Estimates, from a fitted model

For each compound: ML-estimated thermal conductivity [W/m·K]; ML-estimated formation enthalpy [eV/atom]
Mg$_{3}$Mn$_{3}$O$_{18}$Si$_{3}$Y$_{2}$ 3.11 -2.96
potassium trifluoroberyllate (KBeF$_{3}$) [P2$_{1}$2$_{1}$2$_{1}$] 2.32 -3.42
BaBi6Te7O6 1.98 -0.89
Al$_{0.23}$Ga$_{0.77}$Sb 13.7 -0.24
La2Cs3Br3I6 [P-3m1] 0.417 -1.94
rubidium strontium fluoride (RbSrF$_{3}$) 2.37 -3.67
Ba$_{2}$Si$_{0.5}$Ge$_{0.5}$Te$_{2}$Se$_{2}$ 0.64 -1.43
Be$_{0.62}$Zn$_{0.38}$O 18.4 -2.62
CoPd2In 48.4 -0.32
Ca$_{2.87}$Fe$_{0.13}$Al$_{2}$Si$_{3}$O$_{12}$H$_{0.28}$ 5.7 -3.36
Hf$_{0.6}$Zr$_{0.4}$NCl$_{0.7}$ 5.6 -2.07
Br$_{12}$O$_{7}$Rb$_{20}$Y$_{2}$ 0.72 -1.98
LiY$_{0.69}$Lu$_{0.31}$F$_{4}$ 4.32 -4.05
SiZn$_{2}$ 8.5 -0.06
Ag$_{2}$CdGeSe$_{4}$ 0.55 -0.35
AgGeO$_{5}$Ta 1.62 -2.10
Ag$_{3}$Ge$_{0.02}$Sn$_{0.98}$As$_{7}$ 0.93 -0.02
Au$_{2}$P$_{2}$Tb 13.9 -0.68
Fe$_{0.6}$V$_{0.4}$Rh 24.7 -0.27
ZnSnP$_{0.79}$As$_{1.21}$ 2.99 -0.27
In2PN 25.7 -0.16
Cu$_{2}$Ge$_{3}$Hf$_{3}$S$_{11}$ 1.25 -1.02
Nd$_{2}$S$_{2}$Se 2.28 -2.41
In0.6Ga0.4Te1.85 0.71 -0.38
P4Co3S4 19.3 -0.56
CuSb$_{3}$Sr$_{3}$ 1.23 -0.93
Br$_{6}$PRb 0.61 -0.80
FeGa$_{2}$ 3.23 -0.16
MnSbTa 12.2 -0.20
Br$_{5}$RbSr$_{2}$ 0.72 -2.36
Cs$_{2}$Ag$_{0.9}$Na$_{0.1}$BiBr$_{6}$ 0.332 -1.29
As$_{2}$Sn 15.0 -0.08